These calculated values have been blurred a little, so none is exact.

The conduction band offset ΔEc (positive if lower in RbSmSe2) that approximate r2SCAN+rVV10 with HSE06 band edges assigns to SrBr2(110) [P4/n]/RbSmSe2(0001) [R-3m] (remark: 4f levels left out) is about 1.28 eV.
Q: What is the approximate r2SCAN+rVV10 with HSE06 band edges conduction band offset ΔEc (positive if lower in RbLuS2) for CuBSe2(110) [I-42d]/RbLuS2(10-14) [R-3m]? A: about -1.0 eV.
As for BaO(100) [Fm-3m]/Hg3S2Cl2(100) [I213], the conduction band offset ΔEc (positive if lower in Hg3S2Cl2) with approximate r2SCAN+rVV10 with HSE06 band edges comes out at about 0.88 eV.
The approximate r2SCAN+rVV10 with HSE06 band edges functional places the conduction band offset ΔEc (positive if lower in C) for P21/m HfSe3(001) on Fd-3m C(111) at -2.87 eV.
In the approximate r2SCAN+rVV10 with HSE06 band edges description of MgIn2S4(100) [Fd-3m]/NiSi3P4(100) [I-42m], the conduction band offset ΔEc (positive if lower in NiSi3P4) is -0.1 eV.
We report the approximate r2SCAN+rVV10 with HSE06 band edges conduction band offset ΔEc (positive if lower in InP) for Pb2ZrTiO6(110) [I4mm] [perovskite (100)]/InP(100) [F-43m] as about 0.70 eV.
For BaHfN2(001) [P4/nmm]/SrCl2(111) [Fm-3m], we find the approximate r2SCAN+rVV10 with HSE06 band edges conduction band offset ΔEc (positive if lower in SrCl2) to be 0.0 eV.
The approximate r2SCAN+rVV10 with HSE06 band edges number for the conduction band offset ΔEc (positive if lower in MgTa2O6) of Na2HgO2(001) [I4/mmm]/MgTa2O6(100) [P42/mnm] is 2.0 eV.
Note that the approximate r2SCAN+rVV10 with HSE06 band edges conduction band offset ΔEc (positive if lower in InTaO4) for CdSe(110) [F-43m]/InTaO4(110) [P2/c] is -2.31 eV.
According to approximate r2SCAN+rVV10 with HSE06 band edges, the conduction band offset ΔEc (positive if lower in BaAu2O4) for ZnS(110) [F-43m]/BaAu2O4(112) [I41/a] equals 0.55 eV.
